Estimates, from a fitted model

# ML-estimated a-axis lattice constant [Å]; ML-estimated Young's modulus [GPa]
YbHg$_4$ (I4/m) 6.8 46
P$_2$Au (P6$_3$/mmc) 5.15 110
CeRb2Cl6 (P-3m1, no. 164) 7.5 18
ScMgGa (P6$_3$mc) 7.1 120
LaPt5Sb (R-3) 4.86 150
RbSbSeO$_6$ (Fd$\bar{3}$m) 10.8 110
WSb$_2$ (I4/mmm) 6.4 170
TbMgCo (P-62m) 7.3 68